Estimates for ideal, clean interfaces

YRh$_2$(100) on Bi(0001)
functional: ML-estimated r2SCAN+rVV10
work of separation: 2.1 J/m²

TiRe(100) on SrSi$_6$N$_8$(110)
functional: ML-estimated r2SCAN+rVV10
remark: this method failed a lab check: work of separation
work of separation: 4.22 J/m²

MoP(0001) on AlAsO$_4$(0001)
functional: ML-estimated r2SCAN+rVV10
remark: this method failed a lab check: work of separation
work of separation: 2.69 J/m²

cubic La(100) on ZrIr$_3$(111)
functional: ML-estimated r2SCAN+rVV10
work of separation: 3.63 J/m²

Pd(001) bonded to Mg-terminated MgB$_2$(0001)
functional: ML-estimated r2SCAN+rVV10
remark: this method has passed no lab check, and failed one on pairs that react
work of separation: 4.27 J/m²

Fm-3m Na2Te(111) on Fm-3m MgS(100)
functional: ML-estimated r2SCAN+rVV10
work of separation: 0.26 J/m²

Co(0001) bonded to W$_2$C(101)
functional: ML-estimated r2SCAN+rVV10
remark: this method has passed no lab check, and failed one on pairs that react
work of separation: 4.45 J/m²

I41/amd HfSiO4(100) on P3121 Te(10-10)
functional: ML-estimated r2SCAN+rVV10
work of separation: 0.33 J/m²